Estimated by a model fitted to DFT

At the ML-estimated hybrid DFT (HSE06) level, an O_Hf-Crᵢ pair in monoclinic HfO₂ (remark: shallow levels aren't counted) shows a (3-/4-) charge transition level above the VBM of 4.94 eV.